These calculated values have been blurred a little, so none is exact.

The approximate r2SCAN meta-GGA data give the 2D migration barrier in the (0 0 1) plane for O-vacancy-assisted migration of O-site S in wurtzite zinc oxide (q=0) (remark: In r2SCAN, at the highest saddle, a mostly filled level lies 0.18 eV above the host's conduction edge, so with that method's gap the defect may not hold this charge there) as 2.61 eV.
For the 2D migration barrier in the (0 0 1) plane for diffusion of interstitial Fe in hexagonal boron nitride (q=+1, unpaired electrons: 3), the approximate r2SCAN meta-GGA value is about 0.03 eV.
According to approximate HSE06 hybrid DFT, the migration barrier E_m in the [0 1 0] direction for Al-vacancy-assisted migration of Al-site Zn in θ-alumina (q=-4) (remark: The guest and the vacancy have formal charges of one sign, so they may repel, and be kept together only by the definition) equals about 1.93 eV.
Q: What is the approximate HSE06 hybrid DFT 2D migration barrier in the (0 0 1) plane for diffusion of interstitial W in rhombohedral yttrium oxyfluoride (q=+2) (remark: In r2SCAN the search met a form with two or more host atoms on other elements' sites, 3.1 eV under the path's top)? A: 4.47 eV.
Method: approximate r2SCAN meta-GGA; property: 3D migration energy barrier E_m; structure: diffusion of interstitial F in zinc-blende ZnS (q=-1); value: about 1.19 eV.
[approximate HSE06 hybrid DFT] The 2D migration barrier in the (0 0 1) plane for diffusion of interstitial C in bulk 2H-tungsten diselenide (q=0) is 1.4 eV.
If you need the migration barrier E_m in the [0 0 1] direction for diffusion of interstitial Pd in orthorhombic disilicon dinitride oxide (q=+1, unpaired electrons: 1), approximate HSE06 hybrid DFT gives 0.20 eV.
As for diffusion of interstitial B in fluorite-type calcium fluoride (q=-1, unpaired electrons: 2), the 3D migration energy barrier E_m with approximate r2SCAN meta-GGA comes out at 1.2 eV.
Q: What is the approximate r2SCAN meta-GGA 2D migration barrier in the (1 0 0) plane for diffusion of interstitial P in monoclinic hafnium oxide (q=+5)? A: 2.10 eV.
